At the ML-r2SCAN meta-GGA level, amorphous Sr₀.₃₅Al₀.₃₃Si₀.₃₂O₁.₁₇₄N₀.₂₀₇ (remark: a learned potential made the glass) shows an energy of formation per atom of -2.85 eV atom⁻¹.

According to ML-r2SCAN+D3, amorphous Ga₈Si₃₉Se₅₃ (at.%) (remark: a learned potential made the glass) has an energy of formation per atom of -0.31 eV atom⁻¹.

At the ML-r2SCAN+D3 level, amorphous Ge₁₆As₂₈S₅₆ (at.%) (remark: a learned potential made the glass) shows an energy of formation per atom of -0.15 eV atom⁻¹.

At the ML-r2SCAN+D3 level, amorphous Si₇As₁₉Sb₁₂Se₁₆S₄₆ (at.%) (remark: a learned potential made the glass) shows an energy of formation per atom of -0.20 eV atom⁻¹.

According to ML-r2SCAN meta-GGA, amorphous (Al₂O₃)₀.₄₅₃(La₂O₃)₀.₁₆₂(SiO₂)₀.₂₉₁(Y₂O₃)₀.₀₉₄ (remark: a learned potential made the glass) has an energy of formation per atom of -3.31 eV atom⁻¹.

At the ML-r2SCAN meta-GGA level, amorphous As77Sc23 oxynitride with 30% N (remark: a learned potential made the glass) shows an energy of formation per atom of -1.73 eV atom⁻¹.

At the ML-r2SCAN meta-GGA level, amorphous Si₀.₈₅Y₀.₁Sc₀.₀₅O₁.₀₀₃N₀.₆₁₅ (remark: a learned potential made the glass) shows an energy of formation per atom of -2.23 eV atom⁻¹.

At the ML-r2SCAN meta-GGA level, amorphous (MgO)₀.₄₄(SiO₂)₀.₃₉(TiO₂)₀.₁(SrO)₀.₀₇ (remark: a learned potential made the glass) shows an energy of formation per atom of -3.00 eV atom⁻¹.

At the ML-r2SCAN meta-GGA level, amorphous (Al₂O₃)₀.₃₅₆(MgO)₀.₃₆₄(Sc₂O₃)₀.₁₅₉(SiO₂)₀.₁₂₁ (remark: a learned potential made the glass) shows an energy of formation per atom of -3.18 eV atom⁻¹.

According to ML-r2SCAN meta-GGA, amorphous Si86Al9Ta5 oxide (remark: a learned potential made the glass) has an energy of formation per atom of -2.93 eV atom⁻¹.

According to ML-r2SCAN meta-GGA, amorphous Ta42Sb39Sc19 oxynitride with 40% N (remark: a learned potential made the glass) has an energy of formation per atom of -1.84 eV atom⁻¹.

At the ML-r2SCAN meta-GGA level, amorphous Al40As39Y21 oxide (remark: a learned potential made the glass) shows an energy of formation per atom of -2.81 eV atom⁻¹.